Machine-learning estimates, not calculations

[ML-predicted r2SCAN+rVV10] Im-3m Ta(100) on Aea2 Si2CN4(100) (remark: this method failed a lab check: work of separation): work of separation = 2.74 J/m²
[ML-predicted r2SCAN+rVV10] cubic RbBr (100) covered by orthorhombic Hf3AlN (021) (remark: this method failed a lab check: work of separation): work of separation = 0.51 J/m²